F-43m GaAs(110)/P6_3mc ZnO(11-20), lattice match 2
functional: ML-r²SCAN+rVV10 with HSE06 band edges
valence band offset ΔEv (positive if lower in ZnO): 2.1 eV

PdRb2Sb2 (space group #63)
functional: ML-r²SCAN+rVV10
electron band mass: 0.6 m0

Fe3Ta on amorphous HfO2
functional: ML-DFT (r2SCAN)
remark: a learned potential made the glass; this method failed a lab check
effective workfunction Φ_eff: 3.9 eV

Li2ZnIn2S5 (space group Cm), Cd on Li's site, in the growth that favours it most
functional: ML-r²SCAN with HSE06 band edges
remark: further charges may be stable
formation energy (EF = Eg/2): -0.3 eV

Ba2SbPPtN (space group P3m1)
functional: ML-hybrid DFT (HSE06)
estimated VBM–CBM gap: 0.0 eV

BiInNa6 (space group #123)
functional: ML-hybrid DFT (HSE06)
estimated VBM–CBM gap: 0.0 eV

Zn2Mg6Ca (space group #123)
functional: ML-DFT (r2SCAN)
G-modulus: 19 GPa

Ga3Cu4PdSr2 (space group #115)
functional: ML-DFT (r2SCAN)
plasma energy ħω_p: 4.9 eV

Ni2Si deposited on SiGe(110)
functional: ML-r²SCAN with HSE06 band edges
remark: this method failed a lab check
Ec − EF at the interface: 0.6 eV

HfBeF6 (space group #148), missing F atom (v_F)
functional: ML-DD-RSH-CAM
remark: further charges may be stable
E(0/−) - E_VBM: 9.3 eV

BiTaHf2 (space group #123)
functional: ML-hybrid DFT (HSE06)
estimated VBM–CBM gap: 0.0 eV

Ac2O2Te (space group #15)
functional: ML-hybrid DFT (HSE06)
estimated VBM–CBM gap: 3.0 eV

CuZn(110)–rock salt-structured LiF(001) interface
functional: ML-r²SCAN+rVV10
remark: this method failed a lab check
ideal work of separation: 0.3 J/m2

Ga3LaCaS7 (space group #4), H interstitial (H_i), in the growth that favours it most
functional: ML-r²SCAN with HSE06 band edges
remark: further charges may be stable
formation energy (EF = Eg/2): 1.3 eV

solid solution of zinc in silver at a temperature of 450 K
functional: ML-DFT (r2SCAN)
GB segregation free energy: -0.1 eV

Mo3GaLaO12 (space group #85)
functional: ML-hybrid DFT (HSE06)
ε_inf: 3.3